Estimates, from a fitted model

For each compound: ML-estimated shear modulus μ [GPa]; ML-estimated incompressibility [GPa]; ML-estimated formation enthalpy [eV/atom]; ML-estimated Debye θ [kelvin]; ML-estimated volume per atom [Å^3]
LuMoO4Cl 26.6 64 -2.62 278 16.8
Ti6AlGeN4 [P63/mmc] 122 203 -1.48 674 11.7
F3KSr 22.8 43.7 -3.69 336 18.8
Sr5Gd8Ca4O21 63 112 -3.51 395 15.1
Al5GaCo4 [P4/mmm] 91 150 -0.48 567 12.9
Al0.68Fe0.12Co6.32W0.88 99 210 -0.09 455 11.5
SbNbCr2O8 [P42/mnm] 110 186 -2.31 617 10.7
Ge0.66Sn0.34 36.2 64 0.02 288 26
SrHf2TiS7 29.3 49.9 -1.81 274 22
Pt0.99Ni0.01 65 290 0.04 239 15.1
Sr3Sb2 (tristrontium diantimonide) [P-3m1] 18.0 32.9 -1.13 196 37
C2Cs2Te 7.9 17.7 -0.30 128 34
CdAs1.6P0.4 22.5 45.6 -0.11 224 24
TbIr0.08Co1.92In 43.8 99 -0.36 271 17.9
Zn0.74Fe0.18Mg0.0776Cd0.0024Al2Te4 [Fd-3m] 17.9 37.5 -0.61 206 30
K2Sb3 8.8 17.1 -0.39 159 38